Estimates for ideal, clean interfaces

Q: What does ML-estimated r2SCAN+rVV10 give for a film of hexagonal Zr5Al3C(10-10) on orthorhombic Co2Si(101)?
A: The interface separation energy is 4.26 J/m2.